# Output of a DFT surrogate for possibly hypothetical materials (not calculations)

ML-r2SCAN+rVV10 with HSE06 band edges run on ZnGeN2 (010) covered by LuRh2 (100) (remark: this method failed a lab check) finished: Schottky barrier height for holes = 2.01 eV
ML-r2SCAN+rVV10 with HSE06 band edges run on cubic C (110) covered by Hf2Si (101) (remark: this method failed a lab check) finished: Schottky barrier height for holes = 1.15 eV
ML-r2SCAN+rVV10 with HSE06 band edges run on P63/mmc Os(10-10) on Fm-3m Cs2SnCl6(110) (remark: this method failed a lab check) finished: Schottky barrier height for holes = 3.59 eV
ML-r2SCAN+rVV10 with HSE06 band edges run on La2O2S (0001) covered by hexagonal La (0001) (remark: this method failed a lab check) finished: Schottky barrier height for holes = 3.54 eV
ML-r2SCAN+rVV10 with HSE06 band edges run on Ca4P2O (001) covered by NbC (100) (remark: this method failed a lab check) finished: Schottky barrier height for holes = 1.29 eV
ML-r2SCAN+rVV10 with HSE06 band edges run on InGaAs2 (100) [zincblende (110)] covered by Ni (111) (remark: this method failed a lab check) finished: Schottky barrier height for holes = 0.66 eV
ML-r2SCAN+rVV10 with HSE06 band edges run on Sr2In2O5 (100) covered by HfW2 (111) (remark: this method failed a lab check) finished: Schottky barrier height for holes = 2.21 eV
ML-r2SCAN+rVV10 with HSE06 band edges run on Cs2SnCl6 (100) covered by AlTi4N3 (0001) (remark: this method failed a lab check) finished: Schottky barrier height for holes = 3.34 eV
ML-r2SCAN+rVV10 with HSE06 band edges run on t-ZrO2 (001) covered by AuSn4 (010), lattice match 2 (remark: this method failed a lab check) finished: Schottky barrier height for holes = 4.64 eV
ML-r2SCAN+rVV10 with HSE06 band edges run on SrCaSn (001) covered by Ti3AlC (111) (remark: this method failed a lab check) finished: Schottky barrier height for holes = 0.23 eV
ML-r2SCAN+rVV10 with HSE06 band edges run on hexagonal GaN (10-10) covered by Au (110) (remark: this method failed a lab check) finished: Schottky barrier height for holes = 1.69 eV
ML-r2SCAN+rVV10 with HSE06 band edges run on NaI (100) covered by LaMg (111) (remark: this method failed a lab check) finished: Schottky barrier height for holes = 3.86 eV
ML-r2SCAN+rVV10 with HSE06 band edges run on KLaTe2 (0001) covered by NdB6 (111) (remark: this method failed a lab check; 4f levels left out) finished: Schottky barrier height for holes = 0.05 eV
ML-r2SCAN+rVV10 with HSE06 band edges run on SiSe2 (010) covered by Cr (100) (remark: this method failed a lab check) finished: Schottky barrier height for holes = 1.39 eV
ML-r2SCAN+rVV10 with HSE06 band edges run on ZnTiO3 (0001) covered by Nb2AlC (0001) (remark: this method failed a lab check) finished: Schottky barrier height for holes = 4.11 eV
ML-r2SCAN+rVV10 with HSE06 band edges run on RbSmS2 (0001) covered by Ca (100), lattice match 2 (remark: this method failed a lab check; 4f levels left out) finished: Schottky barrier height for holes = 0.53 eV
ML-r2SCAN+rVV10 with HSE06 band edges run on CuGaTe2 (110) covered by IrGe (001) (remark: this method failed a lab check) finished: Schottky barrier height for holes = 0.36 eV
ML-r2SCAN+rVV10 with HSE06 band edges run on SrGeTeO6 (11-22) covered by SrHg (110) (remark: this method failed a lab check) finished: Schottky barrier height for holes = 4.56 eV
ML-r2SCAN+rVV10 with HSE06 band edges run on NdB3O6 (10-1) covered by NbIr3 (100) (remark: this method failed a lab check; 4f levels left out) finished: Schottky barrier height for holes = 4.15 eV
ML-r2SCAN+rVV10 with HSE06 band edges run on CsPbCl3 (100) covered by TiGe2 (111), lattice match 3 (remark: this method failed a lab check) finished: Schottky barrier height for holes = 0.70 eV
ML-r2SCAN+rVV10 with HSE06 band edges run on Im-3m V(110) on P-4m2 InGaP2(100) [zincblende (110)] (remark: this method failed a lab check) finished: Schottky barrier height for holes = 1.22 eV
ML-r2SCAN+rVV10 with HSE06 band edges run on CaAl4O7 (100) covered by hexagonal Co (0001) (remark: this method failed a lab check) finished: Schottky barrier height for holes = 3.81 eV
ML-r2SCAN+rVV10 with HSE06 band edges run on Ba2ZrO4 (001) covered by MgAg (110) (remark: this method failed a lab check) finished: Schottky barrier height for holes = 3.73 eV
ML-r2SCAN+rVV10 with HSE06 band edges run on hexagonal CdS (10-10) covered by CoSi2 (111) (remark: this method failed a lab check) finished: Schottky barrier height for holes = 1.84 eV
ML-r2SCAN+rVV10 with HSE06 band edges run on trigonal GeO2 (10-10) covered by SrSn (111) (remark: this method failed a lab check) finished: Schottky barrier height for holes = 4.53 eV
ML-r2SCAN+rVV10 with HSE06 band edges run on BaSnF6 (01-12) covered by CaTi2O4 (001) (remark: this method failed a lab check) finished: Schottky barrier height for holes = 7.06 eV
ML-r2SCAN+rVV10 with HSE06 band edges run on YInO3 (11-20) covered by Au (111) (remark: this method failed a lab check) finished: Schottky barrier height for holes = 2.38 eV
ML-r2SCAN+rVV10 with HSE06 band edges run on AcOBr (001) covered by Ta (110) (remark: this method failed a lab check) finished: Schottky barrier height for holes = 3.93 eV
ML-r2SCAN+rVV10 with HSE06 band edges run on Bi2In4S9 (001) covered by Sc5Ge3 (10-10) (remark: this method failed a lab check) finished: Schottky barrier height for holes = 1.96 eV
ML-r2SCAN+rVV10 with HSE06 band edges run on GaP (110) covered by LaMg (100) (remark: this method failed a lab check) finished: Schottky barrier height for holes = 0.95 eV
ML-r2SCAN+rVV10 with HSE06 band edges run on Nd2O2Se (01-11) covered by CaAg (010), lattice match 2 (remark: this method failed a lab check; 4f levels left out) finished: Schottky barrier height for holes = 2.58 eV
ML-r2SCAN+rVV10 with HSE06 band edges run on BAs (111)A covered by LiPb (11-20), lattice match 3 (remark: this method failed a lab check) finished: Schottky barrier height for holes = 0.35 eV